cubic CdSe(110) grown on hexagonal CdS(10-10) by ML-r²SCAN+rVV10 → interfacial dipole shift -0.1 eV
tetragonal Ag2 Fe16 Ga5 Te4 [P4/mmm, No. 123] by ML-r²SCAN → min(E_non-FM) − EFM -2 meV per magnetic atom
orthorhombic Ag2 Se4 Si1 Sr1 [I222, No. 23] by ML-r²SCAN+rVV10 → elastic constant C13 34 GPa
Ba2MgBr6 [P21/c] by ML-r²SCAN+rVV10 → highest long-wavelength LO phonon frequency ωLO 270 cm^-1
Ru2TiC3 [P-3m1] by ML-r²SCAN → lattice vibrational free energy at 50 K 72 meV/atom
cubic KHgF3(100) grown on cubic Ge(111) by ML-r²SCAN+rVV10 → minimum atom–atom distance between film and substrate 1.8 angstrom
monoclinic C10H10Br2N2O8 [P21/c, No. 14] by ML-HSE06 → estimated smallest valence-to-conduction band separation at the same k-point 3.8 eV
rhombohedral K3 Pa1 Pu3 S8 [R-3m, No. 166] by ML-r²SCAN+rVV10 shifted to the HSE06 gap → index of refraction for c-polarized light (589 nm) 2.1